ML-r2SCAN meta-GGA predicts that Fe in hcp Co at 700 K has a free energy of segregation to grain boundaries of -0.13 eV.